Estimated by a model fitted to DFT

Calculations on a complex of an empty N lattice site and Mn on the Si sublattice at nearest-neighbour separation in beta-Si3N4 (space group P63/m) with surrogate HSE06 yield a binding energy evaluated at the valence band's top of 0.01 eV.

Calculations on beryllium substituting for silicon next to zinc at a carbon site in 4H-SiC with ML-HSE06 yield a binding energy of the complex formed via Be_Si(-1) + Zn_C(+1) → Be_Si–Zn_C(0) of 2.82 eV.

Calculations on Sr_Ga bound to a nearest-neighbour Ga vacancy with charge -4 in GaAs (zinc-blende) with ML-estimated r2SCAN yield a diffusion barrier of 2.44 eV.

Calculations on a single Fe interstitial directly beside one In atom in place of a host Hf atom in monoclinic HfO2 (space group P21/c) with ML-estimated HSE06 yield a complex binding energy with E_F at the host's own trapped hole's level of 0.71 eV.

With estimated HSE06, we obtain for Ag on the Zr site paired with a vacant Hf site in Hf0.5Zr0.5O2 in hafnia's polar orthorhombic form, with Hf and Zr in alternate (001) planes a pair binding energy (Ag_Zr(-2) + v_Hf(-4) → Ag_Zr–v_Hf(-6)) of -0.46 eV.

Calculations on substitutional Ti on the Ga site and the H_i defect side by side in beta-Ga2O3 (space group C2/m) with ML-predicted HSE06 (remark: shallow levels aren't counted) yield a +2/+1 ionization level above the VBM of 3.12 eV.

With estimated HSE06, we obtain for the V_Si-Be_i pair in zinc-blende SiGe (space group F-43m) (an ordered alloy) (remark: shallow levels aren't counted) a 0/-1 level below the conduction band minimum of 0.68 eV.

Calculations on interstitial Cr beside B substituting for Ca in fluorite CaF2 with estimated HSE06 (remark: shallow levels aren't counted) yield a ε(+4/+3) referenced to the valence band edge of 1.76 eV.

Calculations on P substituting for Si as a nearest neighbour of As on the O sublattice in orthorhombic Si2N2O with ML-HSE06 yield a binding energy (positive if they attract) (As_O(-1) + P_Si(+1) → As_O–P_Si(0)) of 1.91 eV.

With surrogate HSE06, we obtain for the nearest-neighbour configuration of the Cl_i defect and the O interstitial in diamond cubic Si (space group Fd-3m) a neutral-state association energy of 0.65 eV.

With ML-estimated r2SCAN, we obtain for the +3 state of mobile interstitial Br in ZnS (zinc-blende) a rate-limiting migration barrier of 1.17 eV.

With ML-estimated HSE06, we obtain for Si on the La sublattice as a nearest neighbour of the Ga-on-La substitution in rhombohedral LaAlO3 (space group R-3c) (remark: shallow levels aren't counted) a charge transition level (+3/+2) below the conduction band minimum of 5.19 eV.

Calculations on Fe on the Al site paired with interstitial Li in wurtzite AlN (space group P63mc) with ML-HSE06 (remark: shallow levels aren't counted) yield a 0/-1 charge-state transition energy above the VBM of 5.52 eV.

Calculations on the Al vacancy adjacent to one Li atom in place of a host Al atom in sapphire (Al2O3) with ML-predicted HSE06 yield a binding energy (positive if they attract) (Li_Al(+1) + v_Al(+1) → Li_Al–v_Al(+2)) of 1.08 eV.

With ML-estimated HSE06, we obtain for the C_O-P_Zr complex in monoclinic ZrO2 a pair binding energy (C_O(-2) + P_Zr(+1) → C_O–P_Zr(-1)) of 2.25 eV.

With ML-HSE06, we obtain for a complex of Br substituting for O and a Zr atom occupying a Hf site in zircon-type HfSiO4 (remark: shallow levels aren't counted) a +1/0 level relative to the VBM of 5.44 eV.

With ML-predicted HSE06, we obtain for the Si vacancy paired with interstitial Cu in α-quartz SiO2 a pair binding energy for a Fermi level at the conduction band's bottom of 1.54 eV.

Calculations on interstitial P diffusion in TiO2 (space group I41/amd) (anatase, charge -1) with surrogate r2SCAN yield a hopping barrier for long-range diffusion of 1.43 eV.

With estimated HSE06, we obtain for Ti on W's site next to interstitial Cu in 2H-WSe2 a binding energy of the -1 complex of 0.96 eV.

Calculations on Cu on W's site next to N on S's site in bulk 2H-WS2 with surrogate HSE06 (remark: shallow levels aren't counted) yield a ε(-1/-2) referenced to the valence band edge of 0.73 eV.

With ML-estimated HSE06, we obtain for Cd on the Zn site paired with a Sb_Ga substitution in crystalline InGaZnO4, with Ga and Zn ordered in rows a binding energy (Fermi level at the conduction band's bottom) of 0.05 eV.

Calculations on rhenium at a gallium site next to a Sr_Ga substitution in wurtzite GaN with ML-HSE06 (remark: shallow levels aren't counted) yield a position of the +2/+1 level above the VBM of 1.14 eV.

With ML-HSE06, we obtain for the Cu interstitial with one C atom in an interstitial position as its nearest neighbour in MgO (space group Fm-3m) (remark: shallow levels aren't counted) a +3/+2 thermodynamic level (from VBM) of 2.09 eV.

With estimated HSE06, we obtain for the Ag_Cu-Zn_Cu complex in cuprite Cu2O a binding energy when E_F lies at mid-gap of 0.18 eV.